Machine-learning estimates, not calculations

## Tl(0001)/Li3PO4(110)
ML-estimated r2SCAN+rVV10 results
remark: this method failed a lab check: a work of adhesion's change between two substrates
work of separation: 0.3 J/m²

## Fd-3m ZnGa2O4(100) on Fm-3m Ar(100)
ML-estimated r2SCAN+rVV10 results
work of separation: 0.2 J/m²

## Cd(0001) on LaB6(111) (calcium hexaboride structure)
ML-estimated r2SCAN+rVV10 results
remark: this method has passed no lab check, and failed one on pairs that react
work of separation: 0.9 J/m²

## Fddd TiGe2(010) on P63/m Nb3S4(10-10)
ML-estimated r2SCAN+rVV10 results
work of separation: 1.5 J/m²

## Cmcm CaPtO3(001) on R-3m YOF(0001)
ML-estimated r2SCAN+rVV10 results
work of separation: 0.7 J/m²

## P212121 ZnO2H2(001) on P63mc ZnO(10-10)
ML-estimated r2SCAN+rVV10 results
work of separation: 1.5 J/m²

## Na(110)/BaF2(111)
ML-estimated r2SCAN+rVV10 results
remark: this method failed a lab check: a work of adhesion's change between two substrates
work of separation: 0.3 J/m²

## P63/mmc Hf3Al3C5(0001) on P42/mnm TaO2(100)
ML-estimated r2SCAN+rVV10 results
work of separation: 2.7 J/m²

## Pm-3m TiRu(111) on I4/mcm Pt3Ge(101)
ML-estimated r2SCAN+rVV10 results
work of separation: 4.6 J/m²

## Fd-3m YNi2(100) on R-3 CaMgC2O6(10-14)
ML-estimated r2SCAN+rVV10 results
remark: this method failed a lab check: work of separation
work of separation: 0.9 J/m²

## P-3m1 SrMg2As2(0001) on Fm-3m Na2S(111)
ML-estimated r2SCAN+rVV10 results
work of separation: 1 J/m²

## Pnma TiSi(210) on Pm-3m LaPb3(100)
ML-estimated r2SCAN+rVV10 results
work of separation: 1.8 J/m²

## Fm-3m Ag(110) on Pmc21 InGaN2(100) [wurtzite (11-20)]
ML-estimated r2SCAN+rVV10 results
remark: this method failed a lab check: work of separation
work of separation: 1.4 J/m²

## Pn-3m Ag2O(110) on P41212 SiO2(100)
ML-estimated r2SCAN+rVV10 results
work of separation: 2.8 J/m²

## Fd-3m LaRh2(110) on Pm-3n Nb3Ge(110)
ML-estimated r2SCAN+rVV10 results
work of separation: 5.3 J/m²

## P63/mcm Ti5Si3(10-11) on P-3m1 CaMg2Bi2(10-11)
ML-estimated r2SCAN+rVV10 results
remark: this method failed a lab check: work of separation
work of separation: 1.6 J/m²